Calculated results with some random noise added

{"formula": "m-HfO2", "case": "complex of an O self-interstitial and an O self-interstitial", "xc": "approximate HSE06 hybrid DFT", "remark": "O_i–O_i(-4) may not be converged", "binding energy (positive if they attract) (Fermi level at mid-gap) [eV]": -0.61}